Estimates for ideal, clean interfaces

When the Pt(100)/AgScSe2(10-10) interface is calculated with ML-estimated r2SCAN+rVV10 (remark: this method failed a lab check: work of separation), the W_sep is 2.34 J m-2.
When the NaRhO2(0001)/K3Bi(10-10) interface is calculated with ML-estimated r2SCAN+rVV10, the W_sep is 1.03 J m-2.
We ran ML-estimated r2SCAN+rVV10 on the Pt2Si(101)/Mo3Si(111) interface and found that its W_sep is 4.43 J m-2.
We ran ML-estimated r2SCAN+rVV10 on the LaNi2(110)/AlB2(0001) interface and found that its W_sep is 3.68 J m-2.